| crystal | space group | functional | electronic density of states at the Fermi level N(EF) [per eV per atom] |
|---|---|---|---|
| K3Nb8O12F6 | R-3 | ML-r2SCAN | 0.190 |